Machine-learning estimates, not calculations

{"formula": "wurtzite AlN", "sg": "P63mc", "case": "vacant N site paired with interstitial Fe", "xc": "surrogate HSE06", "binding energy for v_N(+2) + Fe_i(+2) → v_N–Fe_i(+4) [eV]": -1.21}
{"formula": "wurtzite ZnO", "sg": "P63mc", "case": "nitrogen substituting for oxygen paired with silicon at an oxygen site", "xc": "estimated HSE06", "complex binding energy, N_O(+1) + Si_O(+2) → N_O–Si_O(+3) [eV]": 2.99}